Rough figures, taken from calculations and perturbed at random.

For the E_m (3D) for V_Te-mediated Se_Te diffusion in zinc-blende ZnTe (q=0), the approximate HSE value is about 2.3 eV.
Note that the approximate HSE migration energy in the (0 0 1) plane for migration of the copper interstitial in wurtzite GaN (q=+1) is 0.6 eV.
In the approximate r²SCAN description of migration of the calcium interstitial in θ-Al2O3 (q=+2), the migration energy barrier along the [0 1 0] direction is about 0.8 eV.
If approximate r²SCAN is used for V_Pt-mediated Pd_Pt diffusion in fcc Pt, the resulting E_m (3D) is 1.0 eV.
The value we adopt for the approximate HSE migration energy barrier along the [0 0 1] direction of migration of the hydrogen interstitial in polar orthorhombic HfO2 (q=+1) is about 1.0 eV.
Result for Cr migration by the interstitial mechanism in Cu2O (Pn-3m, cuprite, charge +1, unpaired electrons: 5) (remark: The search reached its limit of time before it had tried every likely hop, so a lower path is likelier than usual; In HSE06, in the smaller cell, the end of a hop relaxed to below the form that HSE06's barrier counts from, so that barrier may be too low by about 0.2 eV), approximate HSE level, E_m (3D): 1.47 eV.
The E_m (3D) that approximate HSE assigns to V_C-mediated As_C diffusion in diamond-cubic C (q=-1) (remark: r2SCAN's barrier changed by -0.77 eV from the smaller supercell to the larger, so it may not be converged in the cell's size) is 8.35 eV.
Our approximate r²SCAN estimate of the migration energy in the (0 0 1) plane for V_Co-mediated Zn_Co diffusion in hcp Co is about 1.1 eV.
Within approximate HSE, the E_m (3D) for migration of the molybdenum interstitial in rhombohedral LiTaO3 (q=+2, unpaired electrons: 2) comes to about 2.30 eV.
Note on V_Ti-mediated Ge_Ti diffusion in anatase TiO2 (q=-4) (remark: The r2SCAN search in 96 sites also met a path whose top is at only about 2.0 eV): migration energy in the (1 0 -1) plane with approximate HSE is about 2.47 eV.
Entry for Be migration by the interstitial mechanism in LaAlO3 (R-3c, rhombohedral, charge +2): approximate HSE E_m (3D) = about 1.4 eV.
Q: What is the approximate HSE migration energy barrier along the [0 0 1] direction for C migration by the interstitial mechanism in HfO2 (P21/c, monoclinic, charge +4)? A: about 1.01 eV.
System: S migration by the vacancy mechanism in InGaAs2 (P-4m2, ordered zinc-blende, on As's site, paired with a vacancy of As, charge +2) (remark: The search reached its limit of time before it had tried every likely hop, so a lower path is likelier than usual; The guest and the vacancy have formal charges of one sign, so they may repel, and be kept together only by the definition); functional: approximate r²SCAN; migration energy barrier along the [0 1 0] direction: about 2.17 eV.
The migration energy in the (1 0 -1) plane for V_Ti-mediated Sc_Ti diffusion in anatase TiO2 (q=-5) (remark: The guest and the vacancy have formal charges of one sign, so they may repel, and be kept together only by the definition), according to approximate HSE, is about 2.66 eV.
For migration of the phosphorus interstitial in monoclinic HfO2 (q=+5), the approximate HSE migration energy in the (1 0 0) plane is 2.15 eV.
When migration of the gallium interstitial in diamond-cubic Si (q=+1) is treated with approximate HSE, the E_m (3D) is about 1.1 eV.
